ML estimates for known or invented materials:

According to ML-r2SCAN, the (10-11) surface of CaZn2N2 (P-3m1) (from the bulk band edges) has an electron affinity of 2.08 eV. At the ML-HSE06 level, a (001)-oriented Au<sub>5</sub>CsO<sub>3</sub> surface (No. 51) (from the bulk band edges) shows an electron affinity of 2.83 eV. According to ML-r2SCAN, a (011)-oriented ReSrO<sub>3</sub> surface (No. 62) (from the bulk band edges) has an electron affinity of 2.10 eV. At the ML-HSE06 level, a (20-1)-oriented Li<sub>4</sub>O<sub>3</sub>H<sub>3</sub>I surface (No. 11) (from the bulk band edges) shows an electron affinity of 0.81 eV.